In0.125Al0.875As/Al0.4375Ga0.5625As0.9375Sb0.0625 heterostructure, (001) orientation, at the in-plane lattice constant of GaAs | ML-HSE06 + spin-orbit coupling (remark: this method failed a lab check) | electron barrier from the first layer into the second: 0.21 eV
Hg0.25Mg0.75Se/Zn0.0625Cd0.9375Te heterostructure, (001) orientation, at the in-plane lattice constant of CdTe | ML-HSE06 + spin-orbit coupling (remark: this method failed a lab check) | electron barrier from the first layer into the second: 0.35 eV
Ge0.90625Sn0.09375/Si0.375Ge0.625 heterostructure, (001) orientation, at the in-plane lattice constant of Ge | ML-HSE06 + spin-orbit coupling (remark: this method failed a lab check) | electron barrier from the first layer into the second: -0.16 eV
In0.1875Al0.125Ga0.6875Sb/aluminum antimonide heterostructure, (001) orientation, at the in-plane lattice constant of GaSb | ML-HSE06 + spin-orbit coupling (remark: this method failed a lab check) | electron barrier from the first layer into the second: 0.40 eV
Al0.4375Ga0.5625As0.0625Sb0.9375/In0.1875Al0.8125P heterostructure, (001) orientation, at the in-plane lattice constant of InAs | ML-HSE06 + spin-orbit coupling (remark: this method failed a lab check) | electron barrier from the first layer into the second: -0.69 eV
Al0.8125Ga0.1875As0.4375P0.5625/In0.1875Ga0.8125P heterostructure, (001) orientation, at the in-plane lattice constant of InP | ML-HSE06 + spin-orbit coupling (remark: this method failed a lab check) | electron barrier from the first layer into the second: 0.07 eV
In0.4375Ga0.5625As/Zn0.25Cd0.125Mg0.625Se heterostructure, (001) orientation, at the in-plane lattice constant of InP | ML-HSE06 + spin-orbit coupling (remark: this method failed a lab check) | electron barrier from the first layer into the second: 0.75 eV
Zn0.375Cd0.625Se/germanium heterostructure, (001) orientation, at the in-plane lattice constant of Si0.75Ge0.25 | ML-HSE06 + spin-orbit coupling (remark: this method failed a lab check) | electron barrier from the first layer into the second: 0.43 eV